Surrogate-model predictions

{"formula": "tetragonal Ir₃Si(101) on top of hexagonal ScB₂(10-11)", "xc": "surrogate r2SCAN+rVV10", "work of separation [J/m²]": 4.43}
{"formula": "P4/nmm HfSiS(001) on Pnma IrSi(011)", "xc": "surrogate r2SCAN+rVV10", "work of separation [J/m²]": 0.95}
{"formula": "cubic YPt₂(110) on top of hexagonal AlTi₄N₃(0001)", "xc": "surrogate r2SCAN+rVV10", "work of separation [J/m²]": 4.57}
{"formula": "W(100) (Im-3m) on top of orthorhombic WTe₂(001)", "xc": "surrogate r2SCAN+rVV10", "work of separation [J/m²]": 1.92}
{"formula": "Pm-3m TmMg(100) on Fm-3m CaO(100)", "xc": "surrogate r2SCAN+rVV10", "remark": "this method failed a lab check: work of separation", "work of separation [J/m²]": 1.03}
{"formula": "P42/mnm MgF2(100) on P-3m1 Hf2N2S(0001)", "xc": "surrogate r2SCAN+rVV10", "work of separation [J/m²]": 0.8}
{"formula": "Ru(0001) on N-ended Ti3AlN(001) (antiperovskite structure)", "xc": "surrogate r2SCAN+rVV10", "remark": "this method has passed no lab check, and failed one on pairs that react", "work of separation [J/m²]": 4.51}
{"formula": "cubic Pt(100) on top of cubic PbS(111)", "xc": "surrogate r2SCAN+rVV10", "remark": "this method failed a lab check: work of separation", "work of separation [J/m²]": 1.06}